Estimates for ideal, clean interfaces

We ran surrogate r2SCAN+rVV10 on Li(110) in contact with Ta-terminated Ta<sub>2</sub>N(0001) (remark: this method has passed no lab check, and failed one on pairs that react) and found that its work of separation (WoS) is 2.3 J/m².

When La(111) in contact with Ni<sub>2</sub>B(101) is calculated with surrogate r2SCAN+rVV10 (remark: this method has passed no lab check, and failed one on pairs that react), the work of separation (WoS) is 3.6 J/m².

When TaNi<sub>3</sub>(100) on top of Sn(101) is calculated with surrogate r2SCAN+rVV10, the work of interfacial separation is 2.9 J/m².

When Pm-3m HoTl(100) on Pm-3m SrTiO3(100) is calculated with surrogate r2SCAN+rVV10 (remark: this method failed a lab check: work of separation), the work of interfacial separation is 3.4 J/m².

When TiN(001) in contact with Li-terminated LiAlO<sub>2</sub>(101) is calculated with surrogate r2SCAN+rVV10 (remark: this method failed a lab check: a work of adhesion's change between two substrates), the work of separation (WoS) is 0.7 J/m².

When ScSe(100) on top of BaNbO<sub>3</sub>(100) is calculated with surrogate r2SCAN+rVV10, the work of interfacial separation is 1.3 J/m².

We ran surrogate r2SCAN+rVV10 on BaZnF<sub>4</sub>(010) on top of LaLuO<sub>3</sub>(001) and found that its work of interfacial separation is 1 J/m².

We ran surrogate r2SCAN+rVV10 on Ti<sub>2</sub>AlN(0001) on top of CuInS<sub>2</sub>(110) (remark: this method failed a lab check: work of separation) and found that its work of interfacial separation is 3.2 J/m².

When ThTe(100) on top of TmN(100) is calculated with surrogate r2SCAN+rVV10 (remark: this method failed a lab check: work of separation), the work of interfacial separation is 2.4 J/m².

We ran surrogate r2SCAN+rVV10 on Be(0001) in contact with La<sub>2</sub>SiO<sub>5</sub>(100) (remark: this method failed a lab check: a work of adhesion's change between two substrates) and found that its work of separation (WoS) is 1.1 J/m².

We ran surrogate r2SCAN+rVV10 on ScNi<sub>2</sub>(111) on top of GaSb(111)B (remark: this method failed a lab check: work of separation) and found that its work of interfacial separation is 2.7 J/m².

We ran surrogate r2SCAN+rVV10 on Tl(0001) in contact with ZrSi(111) (remark: this method has passed no lab check, and failed one on pairs that react) and found that its work of separation (WoS) is 1.4 J/m².

When P2/c InNbO4(010) on Fd-3m C(110) is calculated with surrogate r2SCAN+rVV10, the work of interfacial separation is 2.4 J/m².

When Sr<sub>3</sub>P<sub>2</sub>O<sub>8</sub>(01-12) on top of ZnPtF<sub>6</sub>(01-12) is calculated with surrogate r2SCAN+rVV10, the work of interfacial separation is 0.8 J/m².

When Cu(001) on Ni2Si(210) (Co2Si structure) is calculated with surrogate r2SCAN+rVV10 (remark: this method has passed no lab check, and failed one on pairs that react), the work of separation (WoS) is 3.4 J/m².

When Pm-3m CoAl(100) on F-43m ZnTe(110) is calculated with surrogate r2SCAN+rVV10 (remark: this method failed a lab check: work of separation), the work of interfacial separation is 2.5 J/m².